Estimates, from a fitted model

# ML-estimated band gap [eV]; ML-estimated enthalpy of formation ΔH_f [eV/at.]; ML-estimated thermal conductivity κ [W/(m K)]; ML-estimated average atomic volume [Å³/atom]
Na5ReSe6 | 1.4, -0.87, 0.88, 25
Cd6Ga2GeSe11 | 1.9, -0.65, 1.38, 26
Ga2K2S5 | 3.0, -1.14, 1.56, 25
Ag2CdSnS1.4Se2.6 | 1.4, -0.39, 0.57, 26
CoI3 (R-3) | 1.7, -0.26, 1.08, 33
Ge0.19Pb0.81Se | 0.29, -0.44, 0.83, 28
Br6MnNa2O18 | 2.8, -0.40, 1.36, 14.9
Ge3Rb2S8Zn | 3.2, -0.86, 1.03, 26